## Mo with Tc in solid solution (650 K)
ML-DFT (r2SCAN) results
intergranular segregation free energy: -0.36 eV